orthorhombic Ra2HfSiTe2Se4 in Amm2, #38 by ML-DFT-r2SCAN (remark: without LO-TO splitting) → highest phonon wavenumber at q = 0 (without LO–TO splitting) 437 cm^-1
InO(OH) in P4/nbm by ML-DFT-HSE06 (remark: without LO-TO splitting) → highest phonon wavenumber at q = 0 (without LO–TO splitting) 2909 cm^-1